Formula; Theory; Remark; Electron barrier [eV]
monolayer α-In₂Se₃ (tetrahedral In down) in contact with W(110); ML-r²SCAN+rVV10 with HSE06 band edges; this method failed a lab check; 0.49